Surrogate-model predictions

{"compound": "monoclinic HfO2", "space_group": "P21/c", "system": "complex of N replacing an O atom and a vacancy on the O site", "method": "ML-estimated HSE06", "complex binding energy, N_O(+5) + v_O(+2) → N_O–v_O(+7) [eV]": -1.41}
{"compound": "3C-SiC", "system": "substitutional S on the C site and a single Ni atom replacing C side by side", "method": "estimated HSE06", "remark": "shallow levels aren't counted", "+1/0 thermodynamic level (from VBM) [eV]": 1.33}
{"compound": "theta-Al2O3", "system": "F substituting for O as a nearest neighbour of one C atom in an interstitial position", "method": "surrogate HSE06", "complex binding energy, F_O(+1) + C_i(+3) → F_O–C_i(+4) [eV]": -1.51}
{"compound": "diamond cubic Si", "space_group": "Fd-3m", "system": "F on Si's site next to interstitial vanadium (V, which isn't a vacancy)", "method": "surrogate HSE06", "remark": "shallow levels aren't counted", "transition level above valence band (+2/+1) [eV]": 0.08}
{"compound": "CuAu-I ordered InGaAs2", "space_group": "P-4m2", "system": "first-neighbour pair formed by the Na_Ga substitutional defect and one S atom in place of a host As atom, an ordered alloy", "method": "ML-predicted HSE06", "binding energy (positive if they attract) (between neutral defects) [eV]": 1.54}
{"compound": "hexagonal La2O3", "system": "Ga_La-Zn_La complex", "method": "surrogate HSE06", "remark": "shallow levels aren't counted", "-3/-5 level, VBM-referenced [eV]": 5.02}
{"compound": "TiO2", "space_group": "I41/amd", "system": "H atom at an interstitial site carrying total charge -1, anatase", "method": "ML-HSE06", "long-range migration barrier [eV]": 0.71}
{"compound": "bixbyite In2O3", "system": "Li_In-Sc_In complex", "method": "ML-HSE06", "remark": "shallow levels aren't counted", "transition level for +2/+1 relative to the VBM [eV]": 0.35}
{"compound": "wurtzite GaN", "system": "extra C atom between lattice sites immediately neighbouring P substituting for Ga", "method": "estimated HSE06", "remark": "shallow levels aren't counted", "E(+2/+1) − E_VBM [eV]": 1.68}
{"compound": "HfSiO4", "space_group": "I41/amd", "system": "one Sb atom in place of a host Hf atom next to a single Si vacancy", "method": "ML-estimated HSE06", "association energy for Sb_Hf(+1) + v_Si(0) → Sb_Hf–v_Si(+1) [eV]": 0.56}
{"compound": "hexagonal GeO2", "system": "one N atom in an interstitial position and the P-on-Ge substitution side by side", "method": "ML-predicted HSE06", "binding energy of the 0 complex [eV]": 1.55}
{"compound": "C", "space_group": "Fd-3m", "system": "Sn replacing a C atom next to an O_i interstitial", "method": "ML-HSE06", "complex binding energy for total charge +1 [eV]": 1.04}
{"compound": "beta-Ga2O3", "space_group": "C2/m", "system": "Ag replacing a Ga atom next to a Mn_i interstitial", "method": "ML-HSE06", "binding energy of the neutral pair [eV]": 5.07}
{"compound": "C54 TiSi2", "system": "Br_Si–V_Si complex", "method": "surrogate r2SCAN", "migration barrier [eV]": 1.08}
{"compound": "bulk hexagonal BN", "system": "F on N's site next to S on N's site", "method": "ML-predicted HSE06", "remark": "shallow levels aren't counted", "energy of the +2/+1 transition above the valence band top [eV]": 1.66}
{"compound": "α-quartz SiO2", "system": "Ca_Si-Ge_Si pair", "method": "estimated HSE06", "binding energy (positive if they attract) (Fermi level at the valence band's top) [eV]": 0.32}